# Machine-learning estimates for materials that may not exist (not calculations)

| crystal | symmetry | functional | result |
|---|---|---|---|
| Pb26BeS27 | R3m | ML-r2SCAN and HSE06 | electronic permittivity 11.5 |
| KBa2Sr2Ca2H5S4 | I4/mmm | ML-r2SCAN | electronic permittivity by r2SCAN 4.02 |
| La3CrO6(BO3) | P63 | ML-r2SCAN | electronic permittivity 4.17 |
| GeBN2Cl | Pmn21 | ML-r2SCAN+rVV10 and PBEsol | electronic permittivity 3.62 |
| β-Zr2O(PO4)2 | - | ML-r2SCAN | electronic permittivity 3.32 |
| Bi31TcAs16S31Cl | Pm | ML-r2SCAN | electronic permittivity by r2SCAN 13.8 |
| LiIn2AgTeS3 | P1 | ML-HSE06 | electronic permittivity 5.73 |
| AlSiTe3 | Fmmm | ML-r2SCAN | electronic permittivity 8.8 |
| brucite-type Zn(OH)2 | - | ML-r2SCAN and r2SCAN+rVV10 | electronic permittivity 3.05 |
| BiV3O9 | P-1 | ML-r2SCAN | electronic permittivity 4.73 |
| Sr2BiTaO6 | P1 | ML-r2SCAN+U and HSE06 | electronic permittivity 4.31 |
| HfZrGe2O8 | I-4m2 | ML-HSE06 | electronic permittivity 3.80 |
| Sr2IrO5 | Pna21 | ML-r2SCAN and HSE06 | electronic permittivity 4.94 |
| Rb3NpO4(OH)2·3H2O | C2/c | ML-HSE06 | electronic permittivity 2.53 |
| BiSc3(AlTe3)4 | R32 | ML-HSE06 | electronic permittivity 8.3 |
| MgCo2S4 | Fd-3m | ML-r2SCAN | electronic permittivity 10.2 |
| NaZn2AlSe4 | Pmn21 | ML-r2SCAN | electronic permittivity by r2SCAN 5.26 |
| Ba6Sc2W3O18 | R-3m | ML-HSE06 | electronic permittivity 4.29 |
| Ho(OH)2I | P21/m | ML-HSE06 | electronic permittivity 3.84 |
| KRbV2B4O12 | Cmc21 | ML-HSE06 | electronic permittivity 2.77 |
| CuMgZnInSe4 | I-4 | ML-r2SCAN | electronic permittivity by r2SCAN 7.08 |
| Ba3PO2N2H | Pnma | ML-HSE06 | electronic permittivity 3.97 |
| CaTiV2O8 | I-4m2 | ML-r2SCAN | electronic permittivity 5.14 |
| Mg2Si3O8 | C2/m | ML-r2SCAN | electronic permittivity 2.92 |
| BeGaAlO4 | P-1 | ML-HSE06, on the structure from r2SCAN | electronic permittivity in HSE06 3.14 |
| Ag4V2O7 | P-3m1 | ML-HSE06 | electronic permittivity 4.86 |
| Lu2Sn2O7 | Fd-3m | ML-r2SCAN | electronic permittivity by r2SCAN 4.06 |
| NaBiS2 | C2/m | ML-r2SCAN and r2SCAN+rVV10 | electronic permittivity 8.4 |
| Rb6W2O9 | I4/m | ML-r2SCAN | electronic permittivity 2.53 |
| TcAsS | Pca21 | ML-HSE06, on the structure from r2SCAN+rVV10 | electronic permittivity in HSE06 16.3 |
| Mn2Cr2O7 | P-1 | ML-HSE06 | electronic permittivity 6.23 |
| Nb4Rh5As5 | I-4 | ML-r2SCAN | electronic permittivity by r2SCAN 18.8 |